Learned estimates of DFT results for known or invented materials (not calculations).

Calculations on BrI$_{2}$RbSn [#11] with ML-r2SCAN and r2SCAN+rVV10 yield a static permittivity of 13.4.
Calculations on SrAl2Ga3Te4S4 [R-3] with ML-r²SCAN yield a static permittivity of 10.3.
Calculations on Na$_{5}$O$_{16}$TbW$_{4}$ [#88] with ML-r²SCAN yield a static permittivity of 8.0.
With ML-r²SCAN, we obtain for As$_{3}$InO$_{9}$ [#166] a static permittivity of 9.2.
With ML-r²SCAN, we obtain for Al$_{6}$Be$_{2}$In$_{8}$O$_{27}$Sr$_{4}$ [#155] a static permittivity of 10.3.
With ML-r²SCAN, we obtain for Ca$_{2}$Mo$_{2}$O$_{12}$ReTl [#88] a static permittivity of 12.2.
Calculations on Cs3K3Ta2O8 [P-3m1] with ML-r²SCAN yield a static permittivity of 7.9.
Calculations on AgBiCr$_{2}$O$_{8}$ [#82] with ML-r2SCAN and HSE06 yield a static permittivity of 37.7.
Calculations on Ba$_{8}$Cu$_{4}$MoO$_{24}$Se$_{3}$ [#2] with ML-r2SCAN and HSE06 yield a static permittivity of 21.4.
With ML-r2SCAN and r2SCAN+rVV10, we obtain for Ho$_{2}$Nd$_{4}$S$_{6}$Te$_{3}$ [#191] a static permittivity of 17.4.
With ML-r2SCAN+U and HSE06, we obtain for Ba$_{7}$Mn$_{4}$O$_{12}$ [#147] a static permittivity of 16.6.
With ML-r²SCAN, we obtain for O$_{6}$Sr$_{2}$TeZn [#2] a static permittivity of 16.9.
With ML-HSEsol, we obtain for MgGa2Te4 [I-4] a static permittivity of 9.8.
With ML-r²SCAN, we obtain for NbS$_{4}$Y [#88] a static permittivity of 22.8.
Calculations on La$_{2}$O$_{6}$PtZn [#148] with ML-r2SCAN+U and HSE06 yield a static permittivity of 22.8.
With ML-r²SCAN, we obtain for CdLi$_{2}$S$_{4}$Sn [#31] a static permittivity of 7.6.
With ML-r²SCAN, we obtain for Al$_{6}$N$_{8}$ScY [#166] a static permittivity of 13.1.
Calculations on Ag$_{15}$Ca$_{4}$F$_{35}$Sr$_{6}$ [#12] with ML-r²SCAN yield a static permittivity of 9.5.
Calculations on Nb$_{4}$O$_{11}$Sr [#182] with ML-r²SCAN yield a static permittivity of 118.
Calculations on BYF [#12] with ML-r²SCAN yield a static permittivity of 10.1.
With ML-PBEsol+U, we obtain for C$_{7}$H$_{7}$ClCuN [#14] a static permittivity of 4.42.
With ML-r2SCAN and PBEsol+U, we obtain for CrLaS$_{3}$ [#62] a static permittivity of 21.6.
With ML-r²SCAN, we obtain for LiNbNiO$_{4}$ [#95] a static permittivity of 13.9.
Calculations on Mg$_{3}$O$_{13}$ScTa$_{3}$Zn [#194] with ML-r²SCAN yield a static permittivity of 18.7.
With ML-r2SCAN and PBEsol+U, we obtain for Co$_{2}$Ge$_{3}$S$_{5}$Se [#3] a static permittivity of 16.0.
Calculations on Sr4Al6S15 [I422] with ML-HSEsol yield a static permittivity of 9.5.
With ML-r2SCAN+rVV10 and HSE06, we obtain for Bi$_{2}$NiO$_{4}$ [#14] a static permittivity of 25.0.
With ML-r2SCAN and HSE06, we obtain for BaGeRuO5 [C2/c] a static permittivity of 17.1.
With ML-r2SCAN+U and HSE06, we obtain for CoMgO$_{2}$ [#11] a static permittivity of 11.7.
Calculations on AgCuGeO$_{4}$Zn [#40] with ML-r2SCANh yield a static permittivity of 8.6.
Calculations on Nd2MgSe4 [Fd-3m] with ML-r²SCAN yield a static permittivity of 13.6.
Calculations on MnNiO$_{6}$Y$_{2}$ [#148] with ML-r2SCAN+U yield a static permittivity of 20.8.